According to ML-r²SCAN, orthorhombic S$_{3}$Pd$_{3}$Al$_{8}$ in Immm, #71 has a λ$_{dip}$ (reflectance) of 461 nm.
According to ML-r²SCAN, trigonal Ba$_{2}$GdAg$_{4}$Ge$_{2}$Pt$_{4}$ in P-31m, #162 has a lowest plasma frequency ω$_{p}$ of 1.93 eV.
At the ML-r²SCAN level, PtCrGeO6 in P42nm shows an estimated energy gap including spin-orbit interaction of 0.01 eV.
According to ML-HSE06+SOC, ZnSe/GaSb on InP(001) has an estimated bandgap of the first layer of 1.88 eV.